The following values are all machine-learning estimates of the named functional's results, rather than calculations or measurements. Some random noise has been added.

Estimated HSE06 predicts the defect-pair binding energy for the Cl-on-O substitution adjacent to interstitial B in quartz-type GeO2 (remark: all defects neutral) to be about 0.0 eV.
With exchange and correlation described by estimated HSE06, the binding energy (energy released when two neutral defects form a neutral pair) for the 1NN complex of the N_i defect with the Hf_i defect in Ge is about 2.63 eV.
For reference, the estimated r2SCAN best-site segregation energy (interface minus semiconductor interior) for FeGe (FeSi type) on Ge(110) with N at an interstitial site at the interface (remark: an idealized interface) is about -1.9 eV.
The estimated HSE06 value of the pair binding energy (energy of the isolated neutral defects minus that of the neutral pair) for the 1NN complex of one As atom in place of a host Se atom with one As atom in place of a host Mo atom in monolayer MoSe2 is about 0.89 eV.
For reference, the estimated r2SCAN interfacial segregation energy for PtGa2 on Ge(111) with C on a host lattice site at the interface (remark: an idealized interface) is 0.31 eV.
Note on an interstitial Na atom sitting between the Mo3Si film and the Si(111) surface (remark: an idealized interface): bulk-to-interface transfer energy (dopant energy at the best interface site minus that in the semiconductor) with estimated r2SCAN is -0.3 eV.
The short answer is that the estimated HSE06 pairwise binding energy for a single vanadium interstitial immediately neighbouring one Pd atom in place of a host Ge atom in Ge (Fd-3m) (remark: all defects neutral) is about 1.9 eV.
What does estimated HSE06 give for the neutral-pair binding energy (positive when the pair is more stable than its separate neutral parts) of the first-neighbour pair formed by the Zn_i defect and interstitial Hf in Al2O3 (C2/m)? -0.1 eV.
The interstitial trapping energy (energy before capture minus energy after, neutral charge states throughout) for the complex formed when Al at an interstitial site joins a vacancy decorated with three Bi on adjacent substitutional sites in germanium, according to estimated HSE06, is 2.3 eV.
For the Au interstitial at the buried interface of Yb-covered Ge(110) (remark: an idealized interface), the estimated r2SCAN segregation energy (negative when the best interface site is more stable than a site inside the semiconductor) is -2.8 eV.
Note on interstitial Fe next to Fe at a site normally held by Ga in GaN (P63mc): binding energy (cost of moving the two defects far apart, all species neutral) with estimated HSE06 is about 1.6 eV.
Q: What is the estimated r2SCAN interfacial work of separation (both surfaces relaxed, impurity retained by the one that binds it more strongly) for an interface holding Ti at 4.2 atoms per nm² between Rh(111) and CoSi(001) (FeSi structure) (remark: not checked against measurements)? A: 3.2 J/m².
The estimated HSE06 data give the binding energy (neutral pair relative to its separate neutral parts, positive if bound) for Br on a host lattice site adjacent to a single Ru interstitial in germanium as 2.3 eV.
